WSi2(110) contact to ML PtSe2
functional: ML-r2SCAN+rVV10 with HSE06 band edges
remark: this method failed a lab check
n-type barrier height: 0.9 eV

Rh(110) contact to ML ZrSe2
functional: ML-r2SCAN+rVV10 with HSE06 band edges
remark: this method failed a lab check
n-type barrier height: 0.4 eV

Sb(01-12) contact to ML PtTe2
functional: ML-r2SCAN+rVV10 with HSE06 band edges
remark: this method failed a lab check
n-type barrier height: 0.6 eV

Pd(100) contact to ML MoTe2
functional: ML-r2SCAN+rVV10 with HSE06 band edges
remark: this method failed a lab check
n-type barrier height: 0.9 eV